Compound & Space group & Case & Method & Remark & Result \\
\hline
monoclinic Na$_{5}$SbSe$_{8}$W & C2, no. 5 & Ge on the Se site, under the most favorable growth conditions for the defect & ML-r2SCAN with HSE06 band edges & further charges may be stable & defect formation energy at mid-gap 2.35 eV \\
amorphous Ge66Sr34 oxynitride with 40% N & - & - & ML-DFT-r2SCAN & a learned potential made the glass & estimated band gap (tail states included) 2.68 eV \\
amorphous Ti45Zr52B3 & - & - & ML-DFT-r2SCAN & a learned potential made the glass & energy of formation ΔE$_{f}$ 0.11 eV atom⁻¹ \\
Zr6GaP2 & Pm & - & ML-DFT-r2SCAN & - & shear modulus G 78 GPa \\
FeNi3Rh2 & C2/m & neutral Rh vacancy, Rh-rich & ML-DFT-r2SCAN & - & defect formation energy 1.63 eV \\
CsK2Fe2BO6 & I-4m2 & at 300 K & ML-DFT-r2SCAN & - & k$_{L}$ (no isotope scattering) 1.30 W/m-K \\
Ti13Ir4Pt15N6 & Pm-3m & (100) surface & ML-DFT-r2SCAN & - & surface energy 2.09 J/m² \\
Sr2Sc2O5 & Pbca & - & ML-DFT-r2SCAN & - & effective hole mass 4.6 m_e \\